Machine-learning estimates, not calculations

Formula, Space group, Case, Method, Remark, Result
4H-SiC, P63mc, F on C's site next to interstitial Be, ML-predicted HSE06 hybrid DFT, shallow levels aren't counted, charge-state transition level (0/−) under the CBM 0.31 eV
zinc-blende GaAs, F-43m, Cu on Ga's site next to Mg on Ga's site, ML-HSE06 hybrid DFT, shallow levels aren't counted, charge-state transition level (−/2−) under the CBM 0.92 eV